ML-DFT (r2SCAN) predicts that a FeGd$_2$S$_2$(211) slab (I4/mmm, no. 139) has a surface energy per unit area of 0.86 J m⁻².

ML-DFT (r2SCAN) predicts that Np$_2$O$_3$ (Ia$\bar{3}$, no. 206) has an estimated E$_{gap}$ of 0.43 eV.

ML-DFT (r2SCAN) predicts that YSrBaB$_6$SbO$_{15}$ (P2$_1$, no. 4) has a modulus of elasticity in shear of 43.1 GPa.

ML-DFT (r2SCAN) predicts that a Pd$_5$Ti$_4$Sb$_5$(110) slab (I$\bar{4}$, no. 82) has a workfunction of 4.40 eV.

an ML model of a dielectric-dependent hybrid+SOC predicts that the NaSb$_{0.75}$Ta$_{0.25}$O$_3$/PbZrO$_3$ interface on a (001) Ba$_{0.5}$Ca$_{0.5}$HfO$_3$ substrate (remark: this method failed a lab check) has a VBM of the first layer relative to the second layer of -1.16 eV.

ML-r2SCAN+rVV10 predicts that a neutral S vacancy in Ag2SnGeSeS3 (Cm) (S-rich) has an E$_f$ of 1.54 eV.

ML-DFT (r2SCAN) predicts that NiCuNp$_2$Lu$_2$N$_2$O$_5$ (Cmcm, no. 63) has a modulus of elasticity in shear of 68 GPa.

ML-DFT (r2SCAN) gives Ni$_{50}$Al$_{31}$Pt$_{19}$ glass (remark: a learned potential made the glass) a gravimetric density of 9.82 g/cm³.

ML-r2SCAN with HSE06 band edges predicts that interstitial Se in MgHfSe3 (P-31m) (in the growth that favours it most) (remark: further charges may be stable) has a formation energy for E$_F$ in the middle of the band gap of 1.78 eV.

ML-DFT (r2SCAN) predicts that CaO–Bi$_2$O$_3$ glass (69.3 mol% CaO, 30.7 mol% Bi$_2$O$_3$) (remark: a learned potential made the glass) has a DC dielectric constant of 17.6.

ML-DFT (r2SCAN) gives a BeOs gate on a-HfO$_2$ (remark: a learned potential made the glass; this method failed a lab check) an effective workfunction Φ$_{eff}$ of 4.01 eV.

ML-r2SCAN+rVV10 with HSE06 band edges predicts that Fd-3m LaNi2(110) on P-4m2 Si3Ge(112) [diamond structure (110)] (remark: this method failed a lab check) has a Schottky barrier Φ$_n$ of 0.48 eV.

ML-r2SCAN+rVV10 gives the Td-WTe$_2$/single-layer BiOI contact an unrelaxed interfacial cleavage energy of 0.21 J m⁻².

ML-DFT (r2SCAN) predicts that Ni$_{10}$Y$_{12}$Cs$_3$Ge$_4$C$_{27}$ (Pmn2$_1$, no. 31) has a plasma energy of 1.98 eV.

ML-DFT (r2SCAN) gives crystalline HfZrN2 on amorphous Al2O3 with 2 O/nm² between them (remark: a learned potential made the glass; this method failed a lab check) an effective workfunction Φ$_{eff}$ of 3.90 eV.

ML-DFT (r2SCAN) gives Hf$_3$Ca$_2$Ti$_8$N$_3$ (P$\bar{3}$m1, no. 164) an incompressibility of 104 GPa.

ML-DFT (r2SCAN) gives IrCa$_2$Ba$_2$O$_6$ (Fmm2, no. 42) a modulus of elasticity in shear of 46.1 GPa.

ML-DFT (r2SCAN) gives a Rh$_{16}$Ir$_8$Fe$_8$Sr$_3$(0001) slab (P$\bar{6}$m2, no. 187) a workfunction of 2.80 eV.

ML-r2SCAN and r2SCAN+rVV10 predicts that Cs₂PtCl₆ (Fm-3m, No. 225) has a low-frequency dielectric constant of 4.78.

ML-DFT (r2SCAN) gives Sc$_2$ZrTm$_2$O$_5$ (Pm$\bar{3}$n, no. 223) a ΔE$_f$ of -3.08 eV/atom.

ML-r2SCAN+rVV10 gives Im-3m Mo(110) on Pnma Co2Si(001), fit 2 (remark: this method failed a lab check) a work of separation per unit area of 4.90 J m⁻².

ML-DFT (r2SCAN) gives YNbO4 (I41/a) a ΔE$_f$ of -3.45 eV/atom.

ML-DFT (r2SCAN) predicts that Zn$_7$Au$_2$Ag$_2$ (C2/m, no. 12) has a plasma energy of 6.68 eV.

ML-HSE06+SOC gives Si0.3125Ge0.6875/Ge on Si0.75Ge0.25(001) (remark: this method failed a lab check) a CBM of the second layer relative to the first layer of 0.14 eV.